Neural-network predictions for real and hypothetical materials (not calculations):

amorphous Si18Ge1As81; an ML model of a learned potential; mass density ρm: 4.1 g/cm³
bilayer Pt2SbTe2; ML-r²SCAN+rVV10 (remark: this method failed a lab check); separation work: 0.56 J/m2
amorphous La56Al30Ti10Si4 oxide; an ML model of a learned potential; mass density ρm: 5.1 g/cm³
C9H7FN2O (P212121); ML-r²SCAN+rVV10; electron effective mass m*: 6 m₀